Estimated by a model fitted to DFT

hexagonal MoP(10-10) on an orthorhombic Cu2CdGeS4(110) substrate
functional: surrogate r²SCAN+rVV10
remark: this method failed a lab check: work of separation
work of separation: 0.79 J/m²

Re(0001) on BaO-ended BaTiO3(001) (cubic perovskite structure)
functional: surrogate r²SCAN+rVV10
remark: this method failed a lab check: a work of adhesion's change between two substrates
work of separation: 0.77 J/m²

trigonal IrGe4(10-11) on an orthorhombic Ag3Sn(001) substrate
functional: surrogate r²SCAN+rVV10
work of separation: 1.36 J/m²

trigonal MgAl2C2(0001) on a cubic CdTe(111)B substrate
functional: surrogate r²SCAN+rVV10
work of separation: 0.67 J/m²

hexagonal Ti2InN(0001) on an orthorhombic CsPbBr3(010) substrate
functional: surrogate r²SCAN+rVV10
remark: this method failed a lab check: work of separation
work of separation: 2.11 J/m²

P63/mmc MnTe(10-12) on R-3m NaYS2(10-14)
functional: surrogate r²SCAN+rVV10
work of separation: 0.53 J/m²

hexagonal CrSi2(10-10) on a cubic C(110) substrate
functional: surrogate r²SCAN+rVV10
work of separation: 4.54 J/m²

Pnma Cs2S(001) on Pnma SrCaSi(100)
functional: surrogate r²SCAN+rVV10
work of separation: 0.62 J/m²

P63/mmc Zr(10-11) on P4/nmm LaSF(001)
functional: surrogate r²SCAN+rVV10
remark: this method failed a lab check: work of separation
work of separation: 2.07 J/m²

tetragonal TiAl(110) on an orthorhombic V3B4(112) substrate
functional: surrogate r²SCAN+rVV10
work of separation: 3.84 J/m²

tetragonal TiAl3(101) on a monoclinic Nb2Se(001) substrate
functional: surrogate r²SCAN+rVV10
work of separation: 1.89 J/m²

cubic LaNi2(111) on a rhombohedral CaCO3(0001) substrate
functional: surrogate r²SCAN+rVV10
remark: this method failed a lab check: work of separation
work of separation: 1.13 J/m²

rhombohedral BaTiO3(11-20) on a tetragonal K2HgO2(001) substrate
functional: surrogate r²SCAN+rVV10
work of separation: 0.35 J/m²

body-centered cubic Li(100) on an orthorhombic KO(110) substrate
functional: surrogate r²SCAN+rVV10
remark: this method failed a lab check: work of separation
work of separation: 0.72 J/m²

body-centered cubic Na(100) on a hexagonal Ti2GaC(0001) substrate
functional: surrogate r²SCAN+rVV10
work of separation: 1.27 J/m²

baddeleyite-structured ZrO2(001) covered by Li(110)
functional: surrogate r²SCAN+rVV10
remark: this method failed a lab check: a work of adhesion's change between two substrates
work of separation: 1.47 J/m²

fcc Cu(110) on a cubic RuAl(110) substrate
functional: surrogate r²SCAN+rVV10
work of separation: 3.47 J/m²

FeB-type TiB(001) on a spinel ZnCr2O4(100) substrate
functional: surrogate r²SCAN+rVV10
remark: this method failed a lab check: work of separation
work of separation: 4.8 J/m²

P63/mmc Nb2AlC(0001) on Fd-3m NdMg2(111)
functional: surrogate r²SCAN+rVV10
work of separation: 3.06 J/m²

P42/mnm IrO2(110) on P63/mmc NiSb(10-10)
functional: surrogate r²SCAN+rVV10
work of separation: 1.53 J/m²

Pm-3m SmRh(110) on Pm-3m VTc(110)
functional: surrogate r²SCAN+rVV10
work of separation: 3.68 J/m²

Fm-3m Pb(100) on Pm-3m TbMg(100)
functional: surrogate r²SCAN+rVV10
work of separation: 2.04 J/m²

monoclinic Cu2SnS3(010) on an orthorhombic Sb2S3(100) substrate
functional: surrogate r²SCAN+rVV10
work of separation: 0.42 J/m²

LaScO3(100) covered by Tl(0001)
functional: surrogate r²SCAN+rVV10
remark: this method failed a lab check: a work of adhesion's change between two substrates
work of separation: 0.63 J/m²

Im-3m Fe(111) on I41md TaAs(001)
functional: surrogate r²SCAN+rVV10
work of separation: 4.85 J/m²

W-terminated WC(0001) covered by Pb(001)
functional: surrogate r²SCAN+rVV10
remark: this method has passed no lab check, and failed one on pairs that react
work of separation: 2.44 J/m²

hexagonal TiSe(10-10) on a tetragonal BaO2(001) substrate
functional: surrogate r²SCAN+rVV10
remark: this method failed a lab check: work of separation
work of separation: 0.46 J/m²

P42/mnm CoF2(100) on P-4m2 AlInP2(100) [zincblende (110)]
functional: surrogate r²SCAN+rVV10
work of separation: 1.51 J/m²

face-centered cubic Rh(100) on a rhombohedral La4Ti3O12(10-14) substrate
functional: surrogate r²SCAN+rVV10
remark: this method failed a lab check: work of separation
work of separation: 1.44 J/m²

Fd-3m LiGa(100) on P4/mmm TaRu(110)
functional: surrogate r²SCAN+rVV10
work of separation: 3.04 J/m²

Pm-3m NbRh3(111) on Pm-3m CoAl(110)
functional: surrogate r²SCAN+rVV10
work of separation: 4.57 J/m²

Pm-3m NiAl(110) on Pmn21 Cu2MgSiS4(010)
functional: surrogate r²SCAN+rVV10
remark: this method failed a lab check: work of separation
work of separation: 0.94 J/m²